# Neural-network predictions for possibly hypothetical materials (not calculations)

With ML-r2SCAN, we obtain for Pd5SiAs (211) (space group P4132) an electron work function of 4.8 eV.